Formula & Space group & System & Functional & Remark & Result \\
\hline
RhSr2Se3F & P21/c & (10-1) surface & ML-r2SCAN & - & E_vac − E_VBM 4.31 eV \\
a-Au32Na3C65 (at.%, 1.763 g/cc) & - & - & ML-r2SCAN+rVV10 & a learned potential made the glass & Young's modulus 79 GPa \\
a-Si0.75Hf0.25O0.92N0.72 & - & - & ML-r2SCAN+rVV10 & a learned potential made the glass & formation energy relative to the pure elements -2.21 eV/atom \\
RaSn5Te6 & C2/m & - & ML-r2SCAN+rVV10 & - & shear modulus of elasticity 23.4 GPa \\
amorphous P53Si47 oxide & - & - & ML-r2SCAN+rVV10 & a learned potential made the glass & mass density (ρ) 2.41 g/cm^3 \\
InCa2Si3 & P6/mmm & (20-21) surface & ML-r2SCAN & - & vacuum work function 3.78 eV \\
barium hexafluorosilicate (BaSiF6) & R-3m & Zr dopant on a Si site (Zr_Si) & ML-HSE06 & further charges may be stable & trap level Et − Ev (0/−) 8.19 eV \\
AlMgNa4As3 & P21/c & - & ML-HSEsol & without LO-TO splitting & highest Γ-point phonon frequency 386 cm⁻¹ \\
In2ZnTe2S2 & C2 & - & ML-r2SCAN and r2SCAN+rVV10 & - & static εr 10.8 \\
Zn4VMgBO9 & P3 & - & ML-r2SCAN+rVV10 & - & shear modulus of elasticity 36.9 GPa \\
monolayer MoTe2 on NiTe2 & - & - & ML-r2SCAN+rVV10 & - & work of adhesion W_adh for rigid separation 0.31 J/m² \\
CuLi3H4 & Pmn21 & (010) surface & ML-r2SCAN & - & E_vac − E_VBM 4.11 eV \\
Mn2Te7Cl6 & R-3c & O on Cl's site & ML-r2SCAN+rVV10 with HSE06 band edges & further charges may be stable & trap level Et − Ev (0/−) 0.49 eV \\
Ir2Ba3O9 & R-3c & - & ML-r2SCAN & - & effective mass of electrons 8.4 m₀ \\
SnAl2S4 & I-4m2 & - & ML-r2SCAN+rVV10 & - & predicted energy band gap 1.85 eV \\
InCa11LiP16 & P-3m1 & - & ML-r2SCAN+rVV10 & without LO-TO splitting & highest Γ-point phonon frequency 458 cm⁻¹ \\